Estimated by a model fitted to DFT

P-3m1 PtSe2(0001) on Pm-3n Cr3Si(111) by surrogate r²SCAN+rVV10 => work of separation 2.5 J/m²
Im-3m V(110) on Fm-3m LaMg3(100) by surrogate r²SCAN+rVV10 => work of separation 2.5 J/m²
tetragonal Ca2ZnN2(001)/orthorhombic PdS2(001) interface by surrogate r²SCAN+rVV10 => work of separation 0.7 J/m²
Pm-3m KMgF3(110) on Pnma NdRhO3(100) by surrogate r²SCAN+rVV10 => work of separation 1.9 J/m²
Al(111)–α-cristobalite-structured SiO2(001) interface by surrogate r²SCAN+rVV10 (remark: this method failed a lab check: a work of adhesion's change between two substrates) => work of separation 1.7 J/m²
cubic NbO(100)/pyrite CoS2(100) interface by surrogate r²SCAN+rVV10 => work of separation 3.2 J/m²
cubic LaPb3(110)/fcc Ag(110) interface by surrogate r²SCAN+rVV10 => work of separation 1.6 J/m²
Fd-3m YIr2(110) on P42/mnm IrO2(100) by surrogate r²SCAN+rVV10 => work of separation 3.8 J/m²
orthorhombic NiSi(001)/cubic La(100) interface by surrogate r²SCAN+rVV10 => work of separation 3.2 J/m²
cubic HfN(100)/rock-salt CdO(100) interface by surrogate r²SCAN+rVV10 (remark: this method failed a lab check: work of separation) => work of separation 3.4 J/m²
Ta(110)–TiC(001) interface by surrogate r²SCAN+rVV10 (remark: this method has passed no lab check, and failed one on pairs that react) => work of separation 4.2 J/m²
orthorhombic PtSi(100)/L10 MnPt(001) interface by surrogate r²SCAN+rVV10 => work of separation 3.5 J/m²